Values estimated by a neural network (not first-principles results)

ML-r2SCAN run on NiPt3Si4 (P2_1/m) finished: direction-averaged coefficient of linear thermal expansion (CLTE) at 300 K = 9 ppm/K
ML-r2SCAN, quasi-harmonic to first order run on Cu12Ag3Au (Cm) finished: α_V/3 at 300 K (r2SCAN) = 17 ppm/K
ML-r2SCAN run on USiSe (I4/mmm) finished: direction-averaged coefficient of linear thermal expansion (CLTE) at 300 K = 11 ppm/K
ML-r2SCAN run on Hf3WN4 (Pm-3m) finished: direction-averaged coefficient of linear thermal expansion (CLTE) at 300 K = 7 ppm/K
ML-r2SCAN run on TiW (Fd-3m) finished: direction-averaged coefficient of linear thermal expansion (CLTE) at 300 K = 6 ppm/K
ML-r2SCAN, quasi-harmonic to first order run on PrGaO3 (R-3c) finished: α_V/3 at 300 K (r2SCAN) = 9 ppm/K
ML-r2SCAN+rVV10 run on LaCl2F (I4/m) finished: direction-averaged coefficient of linear thermal expansion (CLTE) at 300 K = 17 ppm/K
ML-r2SCAN+rVV10 run on Al2ZnGaFe15Ge4 (R-3m) finished: direction-averaged coefficient of linear thermal expansion (CLTE) at 300 K = 13 ppm/K
ML-r2SCAN, quasi-harmonic to first order run on OTi (Pm-3m) finished: α_V/3 at 300 K (r2SCAN) = 8 ppm/K
ML-r2SCAN run on Ba3Cu4P4 (P-3m1) finished: direction-averaged coefficient of linear thermal expansion (CLTE) at 300 K = 16 ppm/K
ML-r2SCAN, quasi-harmonic to first order run on Li5Ag2Sn2 (P4/mmm) finished: α_V/3 at 300 K (r2SCAN) = 29 ppm/K
ML-r2SCAN, quasi-harmonic to first order run on KNa3WO5 (C2/m) finished: α_V/3 at 300 K (r2SCAN) = 23 ppm/K
ML-r2SCAN, quasi-harmonic to first order run on Mg4Al7FeO16 (Pnma) finished: α_V/3 at 300 K (r2SCAN) = 7 ppm/K
ML-r2SCAN run on Ti3AlB4 (Pmmm) finished: direction-averaged coefficient of linear thermal expansion (CLTE) at 300 K = 6 ppm/K
ML-r2SCAN, quasi-harmonic to first order run on Ag2MgSiTe4 (I-4) finished: α_V/3 at 300 K (r2SCAN) = 7 ppm/K
ML-r2SCAN run on Cu2As3PS8 (P4_2/mbc) finished: direction-averaged coefficient of linear thermal expansion (CLTE) at 300 K = 18 ppm/K
ML-r2SCAN run on Tm2Ni2Al (Immm) finished: direction-averaged coefficient of linear thermal expansion (CLTE) at 300 K = 11 ppm/K
ML-r2SCAN, quasi-harmonic to first order run on Pd2ZrO6 (Pmn2_1) finished: α_V/3 at 300 K (r2SCAN) = 5 ppm/K
ML-r2SCAN, quasi-harmonic to first order run on Li2Co3NbO8 (P4_332) finished: α_V/3 at 300 K (r2SCAN) = 7 ppm/K
ML-r2SCAN run on Na2Mg3F8 (Pc) finished: direction-averaged coefficient of linear thermal expansion (CLTE) at 300 K = 20 ppm/K
ML-r2SCAN, quasi-harmonic to first order run on ScPt2Si (P63/mmc) finished: α_V/3 at 300 K (r2SCAN) = 9 ppm/K
ML-r2SCAN, quasi-harmonic to first order run on Zn4Ca3 (Cmce) finished: α_V/3 at 300 K (r2SCAN) = 20 ppm/K
ML-r2SCAN run on ThRh3B (Pm-3m) finished: direction-averaged coefficient of linear thermal expansion (CLTE) at 300 K = 9 ppm/K
ML-r2SCAN, quasi-harmonic to first order run on CsCuAl2S4 (I-4) finished: α_V/3 at 300 K (r2SCAN) = 14 ppm/K
ML-r2SCAN run on Ag8Pt4B (Fd-3m) finished: direction-averaged coefficient of linear thermal expansion (CLTE) at 300 K = 14 ppm/K
ML-r2SCAN run on LaBiO2Cl2 (P4mm) finished: direction-averaged coefficient of linear thermal expansion (CLTE) at 300 K = 16 ppm/K
ML-r2SCAN run on Mn3Sn9Si (P6_3/mmc) finished: direction-averaged coefficient of linear thermal expansion (CLTE) at 300 K = 18 ppm/K
ML-r2SCAN, quasi-harmonic to first order run on Sc2TeS2 (P-6) finished: α_V/3 at 300 K (r2SCAN) = 11 ppm/K
ML-r2SCAN, quasi-harmonic to first order run on DyIr6Ge4 (R-3m) finished: α_V/3 at 300 K (r2SCAN) = 8 ppm/K
ML-r2SCAN, quasi-harmonic to first order run on Ba7Mn2W3O21 (C2) finished: α_V/3 at 300 K (r2SCAN) = 13 ppm/K
ML-r2SCAN run on Ga5Si (P4mm) finished: direction-averaged coefficient of linear thermal expansion (CLTE) at 300 K = 23 ppm/K
ML-r2SCAN run on Ba2P6O17 (P2_1/c) finished: direction-averaged coefficient of linear thermal expansion (CLTE) at 300 K = 12 ppm/K